TiTeSeO6 in I-4, #82, 300 K by ML-DFT-r2SCAN => κL (isotopically pure) 1.75 W/(m K)